Surrogate-model predictions

monoclinic HfO2, P substituting for Hf next to O at an interstitial site by ML-predicted HSE06 → fixed-charge binding energy for P_Hf(+1) + O_i(-2) → P_Hf–O_i(-1) 1.37 eV